BiCo3La3 (P21/m, monoclinic) was studied in ML-DFT (r2SCAN), where its crystal binding energy relative to isolated atoms equals 4.3 eV atom⁻¹.